Estimates, from a fitted model

For each compound: ML-estimated formation enthalpy [eV/atom]; ML-estimated shear modulus μ [GPa]; ML-estimated volume per atom [Å³/atom]; ML-estimated Debye temperature [K]; ML-estimated bulk modulus [gigapascals]
Ba1 Hf1 Mn1 O5: -3.05 72 13.12 412 131
Ca2 O4 Ti1: -3.43 80 12.30 612 139
Os3 Ti1: -0.24 150 14.39 369 312
Ce7 In2: -0.37 20 31.7 157 34.5
I4 Pb1 Pd1: -0.44 7.3 36.7 106 16.0
CoEu0.1O2.982Sm0.9: -2.61 90 10.70 475 186
Ga1 Sb2 (Pa-3, #205): -0.14 31 27.5 239 52
Ba3 Cr2 O10 Y1: -2.87 34 15.77 337 78
Pt3 Rb1: -0.10 44 20.9 189 113
V0.1Zr0.9O0.91: -2.80 100 12.96 489 192
Cl11 Ir1 Zr2: -1.65 7.9 26.4 160 13.1
Nb2RuO7: -2.32 71 11.93 484 177
MgP2O6: -2.73 52 11.58 616 76
tellurium dichloride (TeCl2): -0.51 8 29.7 148 14.9
BiS0.76Se0.24I: -0.39 12 30.4 133 23.9
copper(II) tantalate (CuTa2O6): -2.59 79 11.36 435 197
Ta4NiP: -0.53 120 15.45 334 243
Pd10 Ti7: -0.60 40 15.35 260 159
phosphorus pentasulfide (P2S5): -0.24 8 25.2 210 10.4
Mg1 Ni2 Si1 (Pm-3m, #221): -0.46 66 12.02 431 143
bismuth selenochloride (BiSeCl): -0.67 13 27.4 149 30.0
Ag8 Sn1 Te6 (F-43m, #216): -0.17 12 26.3 141 42.3
cadmium sulfite (CdSO3): -1.43 21 13.75 288 52
Bi0.96Sb0.04: 0.00 13 34.7 122 34.6
CsS2: -0.86 5.6 34.1 132 12.2
Al1 B1 Br4 Te1: -0.84 6.2 31.5 130 10.6
KN: -0.13 11 21.9 258 21.1
Mo1 P3 (R-3m, #166): -0.44 100 15.28 559 152
potassium magnesium chloride (KMgCl3): -2.29 16 24.2 293 29.3
La2Tb3Br5O5: -3.30 32 20.2 253 54
C2 Mg1 O6 Sr1: -2.43 40 11.31 492 83
Rb2HfBr6: -1.93 7.2 33.9 130 13.5